Estimates, from a fitted model

For each compound: ML-estimated bulk modulus B [GPa]; ML-estimated modulus of rigidity [gigapascals]; ML-estimated thermal conductivity [W/m·K]
Y<sub>0.94</sub>Nd<sub>0.06</sub>Ru<sub>3</sub>As<sub>0.444</sub>, 188 61 8.9
NaLa2HO3, 79 43 2.11
MoSb<sub>4</sub>, 83 46 4.08
Zn(ClO<sub>3</sub>)<sub>2</sub>, 20.9 13 1.63
Rb0.1Cs0.9Cl, 17.9 9 0.66
Ho0.8Er0.2, 41.3 27 9.2
Zn<sub>13</sub>Er, 87 53 45.4
As4H4NO6Cl (P6/mmm), 25.6 14 1.56
FeSb (Pna21), 89 56 4.00
SiMo<sub>3</sub>C<sub>2</sub>, 269 140 23.4
K<sub>2</sub>Mg(GeSe<sub>3</sub>)<sub>2</sub>, 20.2 11 0.81
Li<sub>2</sub>SO<sub>3</sub>, 37.4 23 2.47
Ca<sub>2</sub>NiCrO<sub>6</sub>, 133 57 2.70
FeCoSb<sub>2</sub>, 118 68 6.7
RbZn2CdCl7, 16.2 8 0.68
SmNdO<sub>3</sub>, 143 65 2.08
LaCuPO, 107 52 2.85
PbS2, 56 25 1.46
Ta<sub>2</sub>Al<sub>0.95</sub>Li<sub>0.05</sub>C, 219 120 36.7
Na0.04Li0.96MnAs, 43.0 30 5.8
Gd<sub>0.9</sub>H<sub>2</sub>Rh<sub>0.1</sub>, 70 38 7.9
Sc2Pd2O7, 217 100 8.0
Co<sub>2</sub>CuIr<sub>2</sub>CS<sub>5</sub>, 110 47 3.77
EuAl2S4, 43.2 25 1.95
CaNi<sub>2</sub>O<sub>8</sub>P<sub>2</sub>, 99 56 3.62
InN2 (Pa-3), 177 100 31.7
SrW<sub>2</sub>, 112 47 20.1
GeS<sub>3</sub>, 13.8 11 3.42
MgRe<sub>2</sub>O<sub>6</sub>, 212 90 8.2
Na<sub>2</sub>AsH<sub>5</sub>O<sub>6</sub>, 30.8 16 1.30
Ta<sub>2</sub>MoO<sub>8</sub> (P1), 100 56 2.76
Rb<sub>3</sub>ScF<sub>6</sub>, 33.3 16 1.28